Approximate values from a learned model for known or invented materials

Ni$_{3}$Ag$_{12}$Bi$_{2}$Sb [P4$_{2}$/mmc] / ML-r2SCAN / lightness in the CIE L*a*b* color space: 82.3
Y$_{6}$SnS$_{8}$ [Fm$\bar{3}$m] / ML-r2SCAN / lightness in the CIE L*a*b* color space: 46.6
ZrNb$_{2}$Zn$_{4}$ [I4/mmm] / ML-r2SCAN / lightness in the CIE L*a*b* color space: 76.7
Pd$_{2}$Cu$_{3}$ [C2/m] / ML-r2SCAN / lightness in the CIE L*a*b* color space: 82.3
MgCoNiPd$_{5}$ [I4cm] / ML-r2SCAN / lightness in the CIE L*a*b* color space: 84.1
Ni$_{3}$PtRh$_{4}$ [P4/mmm] / ML-r2SCAN / lightness in the CIE L*a*b* color space: 88.4
Ca$_{2}$Al$_{5}$Pd$_{5}$Pt$_{4}$ [Immm] / ML-r2SCAN / lightness in the CIE L*a*b* color space: 81.4
Ba2ZrSc2Nb6O10 [I4mm] / ML-r2SCAN / lightness in the CIE L*a*b* color space: 69.7
MgSc$_{4}$P$_{3}$Pd$_{4}$ [C2/m] / ML-r2SCAN / lightness in the CIE L*a*b* color space: 72.7
LaAuSi [Pnma] / ML-r2SCAN / lightness in the CIE L*a*b* color space: 75.2
SrNi5Si7 [Imm2] / ML-r2SCAN / lightness in the CIE L*a*b* color space: 77.1
La$_{2}$GaAl$_{2}$ [C2/m] / ML-r2SCAN / lightness in the CIE L*a*b* color space: 78.1
Co6Ir2B [P42/m] / ML-r2SCAN / lightness in the CIE L*a*b* color space: 82.5
Nb$_{7}$BiN$_{2}$ [P4/mmm] / ML-r2SCAN / lightness in the CIE L*a*b* color space: 79.4
IrAuB$_{2}$ [Pmc2$_{1}$] / ML-r2SCAN / lightness in the CIE L*a*b* color space: 74.4
Zr$_{11}$Si$_{5}$ [Pm$\bar{3}$m] / ML-r2SCAN / lightness in the CIE L*a*b* color space: 76.6
Sr$_{3}$Pd$_{2}$Ga$_{3}$ [P$\bar{6}$2m] / ML-r2SCAN / lightness in the CIE L*a*b* color space: 82.1
Bi4P3S [Cmmm] / ML-r2SCAN / lightness in the CIE L*a*b* color space: 88.8
Ti2AlZn2BMo3 [Amm2] / ML-r2SCAN / lightness in the CIE L*a*b* color space: 79.2
Zr6FeCo16Mo [P2221] / ML-r2SCAN / lightness in the CIE L*a*b* color space: 81.1
Mn$_{4}$Pd$_{5}$Cu [Pmmm] / ML-r2SCAN / lightness in the CIE L*a*b* color space: 83.2
Ti$_{2}$CrZn$_{3}$ [P4/mmm] / ML-r2SCAN / lightness in the CIE L*a*b* color space: 77.3
Mg$_{2}$Nb$_{20}$Zn$_{3}$Bi$_{3}$Sb$_{2}$S$_{10}$ [P3m1] / ML-r2SCAN / lightness in the CIE L*a*b* color space: 76.2
Mn2AgPd [Fm-3m] / ML-r2SCAN / lightness in the CIE L*a*b* color space: 75.6
AgBi$_{2}$PbSe$_{4}$ [P2/m] / ML-r²SCAN+rVV10 / lightness in the CIE L*a*b* color space: 80.5
YMg$_{2}$Cr$_{3}$Pt$_{4}$ [Cmcm] / ML-r2SCAN / lightness in the CIE L*a*b* color space: 79.8
K4CoH6 [P4/mnc] / ML-r2SCAN / lightness in the CIE L*a*b* color space: 34.3
Ba2SnSbTe12S3 [P6/mmm] / ML-r²SCAN+rVV10 / lightness in the CIE L*a*b* color space: 74.9
MgCr2Si2C [P4/mmm] / ML-r2SCAN / lightness in the CIE L*a*b* color space: 75.9
La$_{2}$Zn$_{5}$In$_{3}$ [Ibam] / ML-r2SCAN / lightness in the CIE L*a*b* color space: 79.2
Mg$_{3}$Ca$_{2}$Sn$_{2}$ [Immm] / ML-r2SCAN / lightness in the CIE L*a*b* color space: 80.4
CuNiSe$_{4}$ [C2/m] / ML-r2SCAN / lightness in the CIE L*a*b* color space: 87.0